Surrogate-model predictions

Formula & Functional & Work of separation [J/m2] \\
\hline
B$_{27}$-TiB (101) deposited on cubic SrMg (100) & surrogate r²SCAN+rVV10 & 2.5 \\
R-3m Sb(0001) on P63/mmc Hf(10-11) & surrogate r²SCAN+rVV10 & 1.9 \\